Estimates for ideal, clean interfaces

Formula; Method; Remark; Work of separation W_sep [J/m²]
SiO2(001) (I-42d) with a CaGeN2(001) overlayer; ML-estimated r²SCAN+rVV10; -; 2.48
Ca2Ge(001) with a HfC(100) overlayer; ML-estimated r²SCAN+rVV10; this method failed a lab check: work of separation; 1.26
SrZnF4(112) with an YF3(101) overlayer; ML-estimated r²SCAN+rVV10; -; 0.95
Ba4Sb2O(001) with a WSi2(001) overlayer; ML-estimated r²SCAN+rVV10; this method failed a lab check: work of separation; 1.12